CdIrSbO6 (P-31c) by ML-DFT (r2SCAN) -> predicted slope of the minimum direct gap vs. ln(V/V0) 0.67 eV